La(111) on Sn-ended Ti2SnC(0001) (211 MAX structure)
functional: ML-r²SCAN+rVV10
remark: this method failed a lab check
work of adhesion (at most twice the metal's surface energy): 1.74 J/m²